Estimates, from a fitted model

Columns: ML-estimated static permittivity; ML-estimated formation enthalpy per atom [eV per atom]; ML-estimated volume modulus [GPa]; ML-estimated Debye temperature θ_D [K]
Ca₂BaP₂ = 13.8 -1.33 39.3 294
ErRbTe2 = 11.0 -1.56 30.3 175
PbSn₀.₇Ti₀.₃O₃ = 328 -1.89 106 325
TaBa₂GdO₆ = 38.5 -3.45 148 388
Hg₃PBrO₄ = 12.2 -1.30 58 181
Nb₃TbBa₃O₁₂ = 41.0 -3.29 117 393
LiScTe2Se8 = 25.7 -0.59 29.2 191
SnHfO₄ = 15.7 -2.93 208 498
Ag₀.₂Li₂.₈TaB₀.₀₇₆O₄.₁₁₅ = 16.8 -2.64 96 452
CoNbLiO₄ (P4₃22, tetragonal) = 15.8 -2.37 121 508
PbK₂Se₂O₈ = 16.9 -1.34 40.0 263
Ho2GeTeSe4 = 17.4 -1.32 52 213
CuCa₂O₇Si₂ = 9.4 -2.94 100 483
CsNaReH9 = 6.1 -0.21 15.8 221
palladium aluminate = 8.7 -2.64 204 651
TaHfBiO₆ = 70 -2.79 143 374
Er₂ZnCr₂O₁₄W₂ = 17.5 -2.62 158 408
Sr₀.₆Ca₀.₄TiO₃ = 390 -3.46 170 567
Ba7Ge2S2O17 = 10.8 -2.70 68 311
V₇TiNdO₂₁ = 16.2 -2.58 63 393
Ga₂K₃As₃O₁₂ = 7.4 -1.95 52 373
NbTiSmO₆ = 33.5 -3.35 145 475
BaMnO₆Pt₂ = 14.1 -1.54 134 318
ZnSr₄Ge₂O₉ = 11.0 -2.70 91 396